Surrogate-model predictions

| crystal | space group | case | method | result |
|---|---|---|---|---|
| wurtzite GaN | P63mc | Be on Ga's site next to Sr on Ga's site | estimated HSE06 | binding energy for Be_Ga(-1) + Sr_Ga(-1) → Be_Ga–Sr_Ga(-2) -0.12 eV |
| 4H-SiC | P63mc | 1NN complex of the P-on-Si substitution with the C vacancy | ML-predicted HSE06 | binding energy (positive if they attract) (P_Si(+1) + v_C(0) → P_Si–v_C(+1)) 1.15 eV |